| compound | functional | remark | electron injection barrier [eV] |
|---|---|---|---|
| Mg(10-10)–single-layer PbI2 interface | ML-r2SCAN+rVV10 with HSE06 band edges | this method failed a lab check | -0.40 |